Approximate values from a learned model for materials that may not exist:

[ML-r2SCAN meta-GGA] Ca5VZnO7 (C2/m), (11-1) surface: specific surface energy = 0.88 J/m2
[ML-r2SCAN+rVV10] Cd2SeS (I-42d, tetragonal), S_Se–Se_S double antisite, charge: 0: formation energy of a close antisite pair = 0.07 eV
[ML-r2SCAN meta-GGA] LaScAuB3C3Sn (R3, rhombohedral), (10-11) slab: specific surface energy = 1.32 J/m2
[an ML model of a dielectric-dependent hybrid+SOC] β-(AlxGa1−x)2O3 (x = 0.125)/β-Ga2O3, strained to β-Al1.25Ga0.75O3 (−201) (remark: this method failed a lab check): VBM of β-Al0.25Ga1.75O3 relative to β-Ga2O3 = -0.03 eV